A fitted model's guesses for materials that may not exist:

We ran ML-r²SCAN+rVV10 with HSE06 band edges on BaSnO3(110) [Pm-3m] deposited on ZrS3(001) [P21/m] and found that its valence offset (film less substrate) is -1.0 eV.
When ZnF2(100) [P42/mnm] deposited on MgSe2(110) [Pa-3], fit 2 is calculated with ML-r²SCAN+rVV10 with HSE06 band edges, the valence offset (film less substrate) is -3.9 eV.
When TiO2(101) [I41/amd] deposited on SrNb2O6(010) [P21/c] is calculated with ML-r²SCAN+rVV10 with HSE06 band edges, the valence offset (film less substrate) is 0.2 eV.
When RbMnF3(100) [Pm-3m] deposited on TbPO4(110) [I41/amd] is calculated with ML-r²SCAN+rVV10 with HSE06 band edges (remark: 4f levels left out), the valence offset (film less substrate) is 1.2 eV.
We ran ML-r²SCAN+rVV10 with HSE06 band edges on Ibam Ba2ZnBi2(110) on R-3 CaSnF6(11-20) and found that its valence offset (film less substrate) is 7.0 eV.
When SiSe2(110) [Ibam] deposited on PbF4(001) [I4/mmm] is calculated with ML-r²SCAN+rVV10 with HSE06 band edges, the valence offset (film less substrate) is 3.4 eV.
When P21/c NdS2(100) on I-42m Cu2WS4(001) is calculated with ML-r²SCAN+rVV10 with HSE06 band edges (remark: 4f levels left out), the valence offset (film less substrate) is 0.7 eV.
We ran ML-r²SCAN+rVV10 with HSE06 band edges on R-3 Ba2BiSbO6(10-11) on Pmc21 AlGaN2(100) [wurtzite (11-20)] and found that its valence offset (film less substrate) is 0.4 eV.
When I-4 ZnIn2Te4(001) on P4mm BaTiO3(100) is calculated with ML-r²SCAN+rVV10 with HSE06 band edges, the valence offset (film less substrate) is 2.6 eV.
When Cu3VS4(110) [P-43m] deposited on AgYTe2(100) [P-421m] is calculated with ML-r²SCAN+rVV10 with HSE06 band edges, the valence offset (film less substrate) is -0.2 eV.
When AlF3(01-12) [R-3c] deposited on CaO2(001) [I4/mmm] is calculated with ML-r²SCAN+rVV10 with HSE06 band edges, the valence offset (film less substrate) is -6.4 eV.
When TmOI(001) [P4/nmm] deposited on ZnGa2Te4(100) [I-4] is calculated with ML-r²SCAN+rVV10 with HSE06 band edges (remark: 4f levels left out), the valence offset (film less substrate) is -0.8 eV.
When F-43m TaRuSb(110) on P-4m2 Al2AsP(100) [zincblende (110)] is calculated with ML-r²SCAN+rVV10 with HSE06 band edges, the valence offset (film less substrate) is 0.8 eV.
We ran ML-r²SCAN+rVV10 with HSE06 band edges on P4/nmm LiOH(001) on P3121 Se(10-10) and found that its valence offset (film less substrate) is -1.3 eV.
We ran ML-r²SCAN+rVV10 with HSE06 band edges on CaO(100) [Fm-3m] deposited on La2SiO5(10-1) [P21/c] and found that its valence offset (film less substrate) is 0.9 eV.
When RuP2(010) [Pnnm] deposited on WSe2(0001) [P63/mmc] is calculated with ML-r²SCAN+rVV10 with HSE06 band edges, the valence offset (film less substrate) is -0.7 eV.
We ran ML-r²SCAN+rVV10 with HSE06 band edges on TlBr(110) [Pm-3m] deposited on Na2HgO2(001) [I4/mmm] and found that its valence offset (film less substrate) is -0.1 eV.
We ran ML-r²SCAN+rVV10 with HSE06 band edges on ScPdSb(110) [F-43m] deposited on ZnP2(001) [P43212] and found that its valence offset (film less substrate) is 1.4 eV.
When PbS(110) [Fm-3m] deposited on GaAs(100) [F-43m] is calculated with ML-r²SCAN+rVV10 with HSE06 band edges, the valence offset (film less substrate) is -0.3 eV.
We ran ML-r²SCAN+rVV10 with HSE06 band edges on NaLuS2(10-14) [R-3m] deposited on Sb2Se3(100) [Pnma] and found that its valence offset (film less substrate) is -0.2 eV.
We ran ML-r²SCAN+rVV10 with HSE06 band edges on Ge(110) [Fd-3m] deposited on DyCl3(021) [Cmcm] (remark: 4f levels left out) and found that its valence offset (film less substrate) is 3.7 eV.
We ran ML-r²SCAN+rVV10 with HSE06 band edges on Rb2TeCl6(111) [Fm-3m] deposited on HfO2(111) [Fm-3m] and found that its valence offset (film less substrate) is 0.4 eV.
When Cs2PtC2(10-10) [P-3m1] deposited on KBrO3(11-20) [R3m] is calculated with ML-r²SCAN+rVV10 with HSE06 band edges, the valence offset (film less substrate) is 4.4 eV.
When ZnS(10-10) [P63mc] deposited on GeS(001) [Pnma] is calculated with ML-r²SCAN+rVV10 with HSE06 band edges, the valence offset (film less substrate) is -1.1 eV.